Machine-learning estimates, not calculations

Crystal & Space group & System & Theory & Remark & Result \\
\hline
α-quartz GeO2 & - & Cu_i interstitial beside yttrium in place of one germanium atom & surrogate HSE06 & - & neutral complex dissociation energy 4.63 eV \\
HfZrO4 & Pc & B_Hf substitutional defect and substitutional Y on the Hf site on neighbouring sites, an ordered alloy & estimated HSE06 & - & binding energy with pair and constituents neutral 1.3 eV \\
Al2O3 & C2/m & 0 state of Ta_i, θ-phase & ML-r2SCAN & - & activation energy for migration 0.69 eV \\
h-BN & P63/mmc & Ti occupying one B site in the first coordination shell of Be substituting for B & estimated HSE06 & - & binding energy with pair and constituents neutral 3.53 eV \\
α-quartz SiO2 & - & Zn_Si substitution beside P replacing an O atom & ML-estimated HSE06 & shallow levels aren't counted & 0/-1 level below the conduction band minimum 4.22 eV \\
crystalline InGaZnO4, with Ga and Zn ordered in rows & - & B_Zn-La_Ga complex & ML-estimated HSE06 & - & binding energy evaluated at the valence band's top 0.36 eV \\
ZnTe & - & Si(i)(+2), zinc-blende & surrogate r2SCAN & - & rate-limiting migration barrier 0.71 eV \\
monoclinic HfO2 & P21/c & Li substituting for Hf next to Mo substituting for Hf & ML-predicted HSE06 & - & charge-conserving binding energy for Li_Hf(-1) + Mo_Hf(+2) → Li_Hf–Mo_Hf(+1) 0.74 eV \\